ML estimates for known or invented materials

| Formula | Functional | Remark | Result |
|---|---|---|---|
| film of BAsO4(100) on Ba2ZnN2(001) | ML-r2SCAN+rVV10 with HSE06 band edges | - | hole barrier from BAsO4 into Ba2ZnN2 -4.90 eV |
| Al3Si gate on Al2O3 | ML-r2SCAN | a learned potential made the glass; this method failed a lab check | metal gate effective work function 3.65 eV |